# A fitted model's guesses (not simulated directly)

Q: What does ML-HSE06 hybrid DFT give for Hf4BiGd3O14 in R-3m, No. 166?
A: The predicted E_g^dir (with SOC) is 4.5 eV.

Q: What does ML-HSE06 hybrid DFT give for TlGeIF2 in P21/m?
A: The predicted E_g^dir (with SOC) is 3.3 eV.

Task: estimate the ML-HSE06 hybrid DFT result for LaNa2SbO6 in P21/c, No. 14.
Answer: predicted E_g^dir (with SOC) 4.0 eV

Q: What does ML-r2SCAN+rVV10 give for Al3BiTe6 in P21/c, No. 14?
A: The predicted E_g^dir (with SOC) is 1.1 eV.

Task: estimate the ML-HSE06 hybrid DFT result for KRb3Ge4 in R-3m.
Answer: predicted E_g^dir (with SOC) 1.6 eV

Task: estimate the ML-HSE06 hybrid DFT result for GaAlAsP in R3m, No. 160.
Answer: predicted E_g^dir (with SOC) 2.0 eV

Task: estimate the ML-HSE06 hybrid DFT result for SrPbSiS4 in Pm.
Answer: predicted E_g^dir (with SOC) 2.9 eV

Q: What does ML-HSE06 hybrid DFT give for SnAs8Pt7S16 in Cc, No. 9?
A: The predicted E_g^dir (with SOC) is 1.2 eV.

Q: What does ML-HSE06 hybrid DFT give for Ba2Li2SbN in P-6m2, No. 187?
A: The predicted E_g^dir (with SOC) is 1.2 eV.

Q: What does ML-r2SCAN+rVV10 give for SrK3Rb3I8 in R-3m, No. 166?
A: The predicted E_g^dir (with SOC) is 4.2 eV.

Q: What does ML-HSE06 hybrid DFT give for Sn2Rb6GeP6 in Ibam, No. 72?
A: The predicted E_g^dir (with SOC) is 1.9 eV.

Task: estimate the ML-HSE06 hybrid DFT result for MoU3K6S12O12 in Cc, No. 9.
Answer: predicted E_g^dir (with SOC) 2.1 eV

Q: What does ML-r2SCAN+rVV10 give for InTlAg2Cl6 in R-3, No. 148?
A: The predicted E_g^dir (with SOC) is 3.0 eV.

Task: estimate the ML-HSE06 hybrid DFT result for ZrPb3Rb2S6 in C2/m, No. 12.
Answer: predicted E_g^dir (with SOC) 2.0 eV

Task: estimate the ML-HSE06 hybrid DFT result for Be6BPO4N4 in P-42m.
Answer: predicted E_g^dir (with SOC) 5.7 eV

Task: estimate the ML-r2SCAN+rVV10 result for MgPdRb2Cl5 in Cmc21, No. 36.
Answer: predicted E_g^dir (with SOC) 0.6 eV

Q: What does ML-HSE06 hybrid DFT give for HgC10As2H8Br2 in Cmmm?
A: The predicted E_g^dir (with SOC) is 2.8 eV.

Task: estimate the ML-r2SCAN meta-GGA result for TiO5Se in P21, No. 4.
Answer: predicted E_g^dir (with SOC) 3.1 eV

Task: estimate the ML-r2SCAN+rVV10 result for Tl2HfTe3 in Cmcm.
Answer: predicted E_g^dir (with SOC) 0.4 eV

Q: What does ML-r2SCAN meta-GGA give for Na4ZnUO6 in C2/m?
A: The predicted E_g^dir (with SOC) is 2.0 eV.

Q: What does ML-HSE06 hybrid DFT give for Cu7BeNa9K9P9 in P21/m, No. 11?
A: The predicted E_g^dir (with SOC) is 1.5 eV.

Q: What does ML-HSE06 hybrid DFT give for LiCs2ScF6 in P21?
A: The predicted E_g^dir (with SOC) is 9.0 eV.

Task: estimate the ML-HSE06 hybrid DFT result for Zn2TeWO8 in P-1.
Answer: predicted E_g^dir (with SOC) 3.9 eV

Q: What does ML-r2SCAN meta-GGA give for WK6N4 in P42/nmc, No. 137?
A: The predicted E_g^dir (with SOC) is 1.5 eV.

Q: What does ML-HSE06 hybrid DFT give for Ga2AgRbTe4 in I-4, No. 82?
A: The predicted E_g^dir (with SOC) is 1.5 eV.

Task: estimate the ML-HSE06 hybrid DFT result for Pb2Cs3Cl7 in Fmm2, No. 42.
Answer: predicted E_g^dir (with SOC) 2.2 eV

Task: estimate the ML-GW (G0W0 from r2SCAN) result for AuY2KS4 in P-1, No. 2.
Answer: predicted E_g^dir (with SOC) 3.1 eV

Q: What does ML-HSE06 hybrid DFT give for Na2CsF3 in I4/mmm, No. 139?
A: The predicted E_g^dir (with SOC) is 7.8 eV.

Q: What does ML-HSE06 hybrid DFT give for CaSb3AtS5O12 in P-1, No. 2?
A: The predicted E_g^dir (with SOC) is 3.4 eV.

Q: What does ML-r2SCAN meta-GGA give for Ni3Ta2Se8 in Pbam, No. 55?
A: The predicted E_g^dir (with SOC) is 0.6 eV.

Task: estimate the ML-r2SCAN meta-GGA result for TlIn3S5 in C2/m.
Answer: predicted E_g^dir (with SOC) 2.2 eV

Q: What does ML-r2SCAN+rVV10 give for Ba4Sr2Zn3As6 in I-43m?
A: The predicted E_g^dir (with SOC) is 0.7 eV.